Surrogate-model predictions

β-gallium oxide, Ba-vacancy pair (Ba_Ga–V_O) / ML-estimated DFT-HSE06 / binding energy (positive if they attract) (between neutral defects) 2.64 eV
zinc oxide (ZnO), Zn-C pair (Zn_O–C_i) / ML-predicted DFT-HSE06 / binding energy (positive if they attract) (Zn_O(+2) + C_i(0) → Zn_O–C_i(+2)) 1.52 eV
InGaZnO4 (P2/m), Ba on In's site next to F on O's site, an ordered alloy / estimated DFT-HSE06 / binding energy (positive if they attract) (Fermi level at mid-gap) 0.74 eV
magnesium oxide (MgO), Ga-Te pair (Ga_Mg–Te_O) / ML-predicted DFT-HSE06 / binding energy (positive if they attract) (Ga_Mg(+1) + Te_O(+2) → Ga_Mg–Te_O(+3)) -0.42 eV
rutile TiO2 (P42/mnm), La on Ti's site next to a vacancy of O / ML-DFT-HSE06 / binding energy (positive if they attract) (La_Ti(0) + v_O(+2) → La_Ti–v_O(+2)) 0.38 eV
h-boron nitride, Ag-Sr pair (Ag_B–Sr_B) / ML-DFT-HSE06 / binding energy (positive if they attract) (Ag_B(0) + Sr_B(+1) → Ag_B–Sr_B(+1)) 2.4 eV
HfSiO4 (I41/amd), As on Hf's site next to Sr on Si's site / ML-DFT-HSE06 / binding energy (positive if they attract) (Fermi level at the valence band's top) 0.37 eV
ferroelectric orthorhombic hafnium oxide, Zr-Ni pair (Zr_Hf–Ni_i) / estimated DFT-HSE06 / binding energy (positive if they attract) (Zr_Hf(0) + Ni_i(+3) → Zr_Hf–Ni_i(+3)) 0 eV
rutile germanium dioxide (P4_2/mnm, tetragonal), Ag-Ba pair (Ag_Ge–Ba_Ge) / ML-predicted DFT-HSE06 / binding energy (positive if they attract) (Ag_Ge(-2) + Ba_Ge(-2) → Ag_Ge–Ba_Ge(-4)) -0.49 eV
wurtzite GaN (P63mc), Nb on Ga's site next to O on N's site / surrogate DFT-HSE06 / binding energy (positive if they attract) (Fermi level at the conduction band's bottom) 0.29 eV
ordered Hf0.5Zr0.5O2 (Pc, monoclinic), Cd-W pair (Cd_Zr–W_Hf), compositionally ordered alloy / ML-estimated DFT-HSE06 / binding energy (positive if they attract) (Cd_Zr(0) + W_Hf(+2) → Cd_Zr–W_Hf(+2)) 0.4 eV
gallium phosphide (GaP), Na-vacancy pair (Na_Ga–V_P) / ML-DFT-HSE06 / binding energy (positive if they attract) (between neutral defects) 3.12 eV
rhombohedral lanthanum aluminate (R-3c, rhombohedral), Mn-Y pair (Mn_Al–Y_Al) / ML-DFT-HSE06 / binding energy (positive if they attract) (between neutral defects) 0.18 eV
C (Fd-3m), Bi on C's site next to interstitial C / surrogate DFT-HSE06 / binding energy (positive if they attract) (Bi_C(-1) + C_i(-1) → Bi_C–C_i(-2)) 2.92 eV
4H-SiC (P63mc), As on C's site next to interstitial K / ML-DFT-HSE06 / binding energy (positive if they attract) (As_C(+1) + K_i(+1) → As_C–K_i(+2)) -0.33 eV
zinc-blende Si0.5Ge0.5, Se-Si pair (Se_Ge–Si_i), compositionally ordered alloy / estimated DFT-HSE06 / binding energy (positive if they attract) (Fermi level at mid-gap) 1.2 eV